Machine-learning estimates, not calculations

Na(110) on V₃Sb(100); estimated r²SCAN+rVV10; work of separation 1.18 J m⁻²
Si₃Ge(112) [diamond structure (110)] on YNiBi(110); estimated r²SCAN+rVV10; work of separation 1.96 J m⁻²
BaNb₄O₆(001) on Cu₃Ge(001); estimated r²SCAN+rVV10; work of separation 1.14 J m⁻²
Pnma TlAgTe(001) on P41212 TeO2(101); estimated r²SCAN+rVV10; work of separation 0.61 J m⁻²
SrSn(111) on Cr₃C(011); estimated r²SCAN+rVV10; work of separation 2.24 J m⁻²
NdGa₂(0001) on SrIn₂P₂(0001); estimated r²SCAN+rVV10 (remark: this method failed a lab check: work of separation); work of separation 2.67 J m⁻²
TiN(001) bonded to NiSi(111); estimated r²SCAN+rVV10 (remark: this method has passed no lab check, and failed one on pairs that react); work of separation 1.99 J m⁻²
LaZn₅(0001) on Zn(0001); estimated r²SCAN+rVV10; work of separation 1.97 J m⁻²
Fm-3m Cu(100) on Pm-3m Cu3Au(110); estimated r²SCAN+rVV10; work of separation 3.46 J m⁻²
ZrRh₃(100) on ZrS(001); estimated r²SCAN+rVV10; work of separation 2.44 J m⁻²
CuBr(110) on LiC(101); estimated r²SCAN+rVV10; work of separation 0.29 J m⁻²
Pb(100) on TiO₂(101) (P4₂/mnm); estimated r²SCAN+rVV10 (remark: this method failed a lab check: work of separation); work of separation 0.48 J m⁻²
Ti(101̄1) on TaAs(103); estimated r²SCAN+rVV10; work of separation 3.97 J m⁻²
ZnAl₂O₄(100) on SnSe₂(0001); estimated r²SCAN+rVV10; work of separation 0.3 J m⁻²
Nb(110) on TaRu(101); estimated r²SCAN+rVV10; work of separation 4.63 J m⁻²
HfC(100) on Tc(0001); estimated r²SCAN+rVV10; work of separation 3.57 J m⁻²